Al2W2O9 [Pbcn], (130) surface, from the bulk band edges
functional: ML-r2SCAN
ionization potential (IP): 8.25 eV

Ba5P4 [Pnma], (001) surface, from the bulk band edges
functional: ML-HSE06
ionization potential (IP): 2.13 eV

triclinic Rb$_{2}$SiF$_{6}$ (01$\bar{1}$) [P1], from the bulk band edges
functional: ML-HSE06
ionization potential (IP): 9.26 eV

monoclinic Sc$_{2}$Tl$_{3}$Au$_{9}$S$_{9}$ (10$\bar{2}$) [P2$_{1}$/m], from the bulk band edges
functional: ML-r²SCAN+rVV10
ionization potential (IP): 5.42 eV

monoclinic ThTi$_{2}$InRuO$_{10}$ (31$\bar{2}$) [C2/m], from the bulk band edges
functional: ML-HSE06
ionization potential (IP): 7.47 eV

rhombohedral LiSr$_{3}$TaO$_{6}$ (11$\bar{2}$0) [R$\bar{3}$c], from the bulk band edges
functional: ML-r2SCAN
ionization potential (IP): 3.79 eV

orthorhombic FeAsO$_{4}$ (112) [Cmcm], from the bulk band edges
functional: ML-r²SCAN+U
ionization potential (IP): 8.26 eV

Al2GeS [I-42d], (001) surface, from the bulk band edges
functional: ML-r2SCAN
ionization potential (IP): 5.76 eV

monoclinic As$_{2}$S$_{3}$ (021) [P2$_{1}$/c], from the bulk band edges
functional: ML-r²SCAN+rVV10
ionization potential (IP): 6.09 eV

orthorhombic SrCuInSeS$_{2}$ (011) [Cmcm], from the bulk band edges
functional: ML-HSE06
ionization potential (IP): 6.04 eV

RaSr(O2)2 [C2/m], (001) surface, from the bulk band edges
functional: ML-r2SCAN
ionization potential (IP): 4.02 eV

triclinic C$_{18}$H$_{10}$N$_{4}$O$_{4}$V (01$\bar{1}$) [P$\bar{1}$], from the bulk band edges
functional: ML-HSE06
ionization potential (IP): 5.92 eV

tetragonal In$_{2}$GeTe (110) [I$\bar{4}$2d], from the bulk band edges
functional: ML-r²SCAN+rVV10
ionization potential (IP): 4.84 eV

orthorhombic SnS (210) [Pnma], from the bulk band edges
functional: ML-r²SCAN+rVV10
ionization potential (IP): 4.97 eV

Cs3KTe2 [P-4m2], (112) surface, from the bulk band edges
functional: ML-r²SCAN+rVV10
ionization potential (IP): 3.32 eV

triclinic Li$_{4}$Ga$_{2}$Cu$_{2}$As$_{2}$S$_{11}$ (1$\bar{1}$0) [P1], from the bulk band edges
functional: ML-r2SCAN
ionization potential (IP): 5.63 eV